Estimates from a network trained on simulations

When a (111) slab of hafnium titanium oxide (Hf₇TiO₁₆) (P1̄) is calculated with ML-r2SCAN meta-GGA, the surface energy is 1.22 J/m².

When intermetallic PrZnIr (P4/nmm) is calculated with ML-r2SCAN meta-GGA, the modulus of rigidity (G) is 31.8 GPa.

We ran ML-r2SCAN meta-GGA on a (001) slab of AsON (P2₁/c) (from the bulk band edges) and found that its valence band maximum below the vacuum level is 7.14 eV.

We ran ML-r²SCAN+rVV10 on strontium magnesium niobium oxide (Sr₃MgNb₄O₁₆) (P1̄) and found that its predicted energy band gap is 3.30 eV.

We ran an ML model of the study of adsorption in HSE06 (starting from r²SCAN's structures) on a (110) slab of Sb₃FeO₆ (Cmc2₁) and found that its CO adsorption energy (HSE06) is -0.03 eV.

When Ti₀.₈Er₀.₂O₁.₆₃N₀.₁₈/4H-SiC is calculated with ML-r²SCAN with hybrid band edges (remark: a learned potential made the glass; this method failed a lab check; 4f levels left out), the conduction-edge offset (Ti₀.₈Er₀.₂O₁.₆₃N₀.₁₈ relative to 4H-SiC) is -0.60 eV.

When CuPdSi₂O₆ (P1̄) (at 300 K) is calculated with ML-r2SCAN meta-GGA, the lattice thermal conductivity κ_pure of isotopically pure material is 9.2 W/mK.

When a (101) slab of La₇GeBi₂N₂ (Pmmm) is calculated with ML-GGA-PBEsol, the work function φ is 2.78 eV.

We ran ML-DD-r²SCANH with spin-orbit coupling on Sr₁₀Sc₃Cu₃Sn₆O₂₈ (C2/c) and found that its predicted energy band gap is 3.53 eV.

We ran ML-r2SCAN meta-GGA on AlCr3FeO12 (P21/c) and found that its effective mass of holes is 11.8 m_0.

When C₇H₅CuN₆S (P2₁/c) is calculated with ML-r²SCAN+rVV10, the effective mass of holes is 6.9 m_0.

We ran ML-r²SCAN with HSE06 band edges on boron-site aluminum (AlB) in AgSc₇B₂₄O₄₈ (P1) (remark: further charges may be stable) and found that its trap level E_t − E_v (+1/0) is 0.59 eV.

We ran ML-r²SCAN+rVV10 on titanium manganese gold phosphide (TiMnAuP) (Cm) and found that its modulus of rigidity (G) is 48.1 GPa.

We ran ML-r²SCAN+U on bismuth nickel oxide (Bi₂Ni₇O₁₀) (P2₁/m) and found that its heat of formation is -1.20 eV per atom.

We ran ML-HSE06 hybrid DFT on platinum tin selenide (Pt₂SnSe₆) (C2/m) and found that its clamped-ion dielectric permittivity ε(∞) is 11.9.

When a film of Sn₃Hf on ZrO₂ is calculated with ML-r2SCAN meta-GGA (remark: a learned potential made the glass), the unrelaxed W_ad is 1.20 J/m².

When K2Na2BeP2 (R-3m) is calculated with ML-r2SCAN meta-GGA, the heat of formation is -0.51 eV per atom.

We ran ML-r2SCAN meta-GGA on hafnium magnesium zinc nitride (Hf₃Mg₃Zn₂N₇) (P6₃/mmc) and found that its heat of formation is -1.26 eV per atom.

We ran ML-r²SCAN+rVV10 with HSE06 band edges on the cubic NaCl (100)/hexagonal Sc₂O₂S (0001) interface and found that its E_v(NaCl) - E_v(Sc₂O₂S) is -2.15 eV.

When the HfIr₃/InGaP₂ (110) metal-semiconductor junction is calculated with ML-r2SCAN meta-GGA, the interface energy per unit area is 0.41 J/m².

We ran ML-r2SCAN meta-GGA on Y8Al4Sb3P9 (P-1) and found that its effective mass of holes is 0.50 m_0.

We ran ML-r²SCAN+rVV10 with HSE06 band edges on monolayer BiOBr on TaC(100) (remark: this method failed a lab check) and found that its barrier height Φ_Bn is -0.59 eV.

We ran ML-HSE06 hybrid DFT on La₅Cu₂Ni₃Sb₁₀Rh₅ (P6₃/mmc) and found that its predicted energy band gap is 0.00 eV.

We ran ML-r2SCAN meta-GGA on sodium copper aluminum sulfide (NaCuAl₂S₄) (Pc) and found that its predicted energy band gap is 2.66 eV.

When thallium strontium protactinium telluride (Tl₃Sr₂PaTe₆) (P1̄) is calculated with ML-r²SCAN+rVV10, the electron effective mass is 16.0 m_0.

When Ca₉Al₆GaB₃As₁₆ (P1̄) is calculated with ML-r²SCAN+rVV10, the electron effective mass is 0.71 m_0.

When Ba2CO4 (Fd-3m) is calculated with ML-HSE06 hybrid DFT, the static relative permittivity is 15.1.

When Fe2Bi7Sb7Te14Se3 (P4mm) is calculated with ML-PBEsol+SOC, the room-temperature resistivity is 84 μΩ·cm.

We ran ML-r²SCAN with HSE06 band edges on ScSn2 on Ge(111) (remark: this method failed a lab check) and found that its barrier height Φ_Bn is 0.33 eV.

When the gallium vacancy (VGa) in SrGa₂GeSiO₈ (P2₁/c) is calculated with ML-HSE06 hybrid DFT (remark: further charges may be stable), the acceptor ionization energy (0/-1) is 2.15 eV.

When β-Al0.75In0.25GaO3/β-AlGaO3 on β-Al0.5Ga1.5O3(001) is calculated with an ML model of a dielectric-dependent hybrid+SOC (remark: this method failed a lab check), the E_v(β-Al₀.₇₅In₀.₂₅GaO₃) - E_v(β-AlGaO₃) is 0.11 eV.

When non-crystalline Ca₃₁Sn₁₈Sb₁₄S₃₇ is calculated with ML-r²SCAN+rVV10 (remark: a learned potential made the glass), the Young's modulus E is 37.1 GPa.